Machine-learning estimates, not calculations

{"formula": "cubic In2O3", "case": "Ti on In's site next to interstitial Cr", "xc": "estimated HSE06", "remark": "shallow levels aren't counted", "+4/+3 level, VBM-referenced [eV]": 0.97}
{"formula": "alpha-Al2O3", "sg": "R-3c", "case": "Sn-on-Al substitution and the Mg-on-Al substitution side by side", "xc": "ML-estimated HSE06", "remark": "shallow levels aren't counted", "+1/0 charge-state transition energy above the VBM [eV]": 0.27}
{"formula": "monoclinic HfO2", "case": "N substituting for O with Re at a site normally held by Hf as its nearest neighbour", "xc": "estimated HSE06", "remark": "shallow levels aren't counted", "E(0/-1) − E_VBM [eV]": 4.22}
{"formula": "rutile GeO2", "sg": "P42/mnm", "case": "Ca atom occupying a Ge site next to Mg on the Ge site", "xc": "ML-estimated HSE06", "remark": "shallow levels aren't counted", "0/-1 level relative to the VBM [eV]": 1.29}
{"formula": "hexagonal La2O3", "case": "nearest-neighbour pair of an interstitial Cu atom and one O atom in an interstitial position", "xc": "ML-predicted HSE06", "remark": "shallow levels aren't counted", "transition level above valence band (+2/0) [eV]": 1.88}
{"formula": "m-ZrO2", "case": "Cd on Zr's site next to a vacancy of O", "xc": "estimated HSE06", "remark": "shallow levels aren't counted", "thermodynamic charge transition level (+2/0) from the valence band [eV]": 0.82}
{"formula": "sinoite (Si2N2O)", "case": "complex of a N atom occupying an O site and a Si vacancy", "xc": "ML-estimated HSE06", "remark": "shallow levels aren't counted", "+1/0 charge-state transition energy above the VBM [eV]": 1.6}
{"formula": "wurtzite AlN", "case": "Na at an Al site next to a H interstitial", "xc": "estimated HSE06", "remark": "shallow levels aren't counted", "0/-1 ionization level above the VBM [eV]": 1.16}